Neural-network predictions for known or invented materials:

[ML-r²SCAN] NiGa on amorphous SiO2 (remark: a learned potential made the glass; this method failed a lab check): EWF = 4.31 eV
[ML-r²SCAN] LaSc2Al6 [P6/mmm, no. 191]: B0 = 79 GPa
[an ML model of the study of adsorption in HSE06 (starting from r2SCAN's structures)] FeN (111) [F-43m, no. 216]: ΔE_ads(CO) at the HSE06 level = -1.24 eV
[ML-r2SCAN+U and HSE06] TlMoF4 [C2/c]: static dielectric constant κ = 13.3